However they are worded, all statements below give machine-learned estimates of the named method's results, not calculations or measurements. Some random noise has been added.

Entry for the nearest-neighbour configuration of Zr occupying one Si site and Zr substituting for Si in SiGe (F-43m): ML-HSE06 pairing energy (isolated neutral defects minus neutral pair, positive if bound) = about -0.1 eV.
If you need the relaxed interfacial work of separation for the Cu(111)/Nb-ended NbB2(0001) (aluminium diboride structure) interface with Cr at 9.3 atoms per nm² (remark: this method has passed no lab check, and failed one on pairs that react), ML-r2SCAN+rVV10 gives about 3.2 J/m².
For reference, the ML-HSE06 pair binding energy (energy of the isolated neutral defects minus that of the neutral pair) for the Ni-on-Si substitution immediately neighbouring the B_i defect in SiGe, ordered as zinc blende (the real alloy is random) is 3.30 eV.
The ML-r2SCAN+rVV10 prediction for the interfacial work of separation (both surfaces relaxed, impurity retained by the one that binds it more strongly) of Cr(110) on NbN(001) (rock salt structure) with a sheet density of 1.7e14 C atoms per cm² where the two meet (remark: this method has passed no lab check, and failed one on pairs that react) is 2.63 J/m².
What does ML-r2SCAN give for the segregation energy (dopant energy at the best interface site minus that inside the semiconductor) of a single Co interstitial at an interface site in the V4As3 (relaxed from COD 1527137)/Si(111) stack (remark: an idealized interface)? -2.3 eV.
Next is one F atom in place of a host As atom adjacent to one Hf atom in place of a host Al atom in zinc-blende AlAs (remark: all defects neutral), where ML-HSE06 puts the pairwise binding energy at 0.4 eV.
This section concerns P substituting for S as a nearest neighbour of C on the S sublattice in bulk 2H-MoS2, whose defect binding energy (pair and separate parts all uncharged, positive means bound) in ML-HSE06 is about 1.15 eV.
With ML-HSE06, the complex binding energy (sum of the two neutral formation energies minus that of the neutral pair) for a defect pair in germanium with the Ca_Ge substitutional defect next to a single Na interstitial is about 1.67 eV.
We report the ML-r2SCAN+rVV10 interfacial work of separation (both surfaces relaxed, impurity retained by the one that binds it more strongly) for Nb(110)/niobium monoxide-type NbO(110) with Si at a coverage of 0.77 ML between film and substrate (remark: this method has passed no lab check, and failed one on pairs that react) as about 3.6 J/m².
The value we adopt for the ML-r2SCAN relaxed work of separation of Pd(111) on rock salt-type CaO(110) with C impurities at 1.3e15 cm⁻² trapped beneath the film (remark: not checked against measurements) is 1.8 J/m².
